ML-HSE06+SOC gives the AlGaN (Al content 62.5%)/InAlN (In content 25%) interface, coherently strained to (0001)-oriented GaN (remark: this method failed a lab check) a VBO (first layer − the second layer) of -0.21 eV.

ML-r2SCAN+rVV10 gives Zn3In7GeSbP8 (I-4m2) (at 300 K) a monoisotopic lattice thermal conductivity of 13.4 W/m·K.

ML-r2SCAN predicts that BaBiRh (Pnma) has an unscreened plasma frequency of 2.65 eV.

ML-r2SCAN+rVV10 with HSE06 band edges gives I4/mmm Cs2HgO2(001) on F-43m CdS(100) a VBO (film − the substrate) of -0.14 eV.

ML-r2SCAN predicts that La₆Ce₂Ir₄O₂₁ (Pbca, No. 61) (remark: without LO-TO splitting) has a highest phonon wavenumber at q = 0 (without LO–TO splitting) of 689 cm-1.

ML-r2SCAN with HSE06 band edges gives OsB2 on SiGe(001) (remark: this method failed a lab check) a Schottky barrier height for electrons of 0.70 eV.

ML-r2SCAN gives Sr₄Ag₂In (R-3m, No. 166) an enthalpy of formation of -0.27 eV/atom.

an ML model of a dielectric-dependent hybrid+SOC gives β-Al0.25In0.5Ga1.25O3/β-AlGaO3 on β-Al0.75In0.25GaO3(010) (remark: this method failed a lab check) a CBO (second layer − the first layer) of 1.39 eV.

ML-r2SCAN predicts that amorphous zirconium hafnium titanium magnesium oxide (Hf/(Zr+Hf+Ti+Mg) = 0.26, Ti/(Zr+Hf+Ti+Mg) = 0.22, Mg/(Zr+Hf+Ti+Mg) = 0.11) (remark: a learned potential made the glass) has a static relative permittivity of 22.2.

ML-r2SCAN predicts that Sc7Co6Si6Ir3Ru (Immm) has a B_0 of 170 GPa.

ML-r2SCAN gives Hf₃Ti₂In (Cmmm, No. 65) a G of 50 GPa.

ML-r2SCAN+rVV10 with HSE06 band edges predicts that 1L HfS₂ in contact with Cr (110) (remark: this method failed a lab check) has a Schottky barrier height for electrons of 0.49 eV.

ML-HSE06+SOC predicts that Al0.5Ga0.5As/AlP on AlP(001) (remark: this method failed a lab check) has a CBO (second layer − the first layer) of -0.41 eV.

ML-r2SCAN predicts that the GeHfO₄(01-12) surface (P3₁21, No. 152) (from the bulk band edges) has an ionization potential (IP) of 8.18 eV.

ML-r2SCAN+rVV10 with HSE06 band edges predicts that cubic BaTe (100) covered by tetragonal PtS (101) has a VBO (film − the substrate) of 0.22 eV.

ML-HSE06 predicts that K₆Hg₂O (Fm-3m, No. 225) has an estimated band-gap energy of 0.00 eV.